{"compound": "monoclinic Na5CoAu", "space_group": "P2_1/m, No. 11", "method": "ML-r²SCAN", "formation energy [eV per atom]": 0.0}
{"compound": "orthorhombic PbVO3", "space_group": "Pnma, No. 62", "method": "ML-PBE0", "predicted E_g [eV]": 3.7}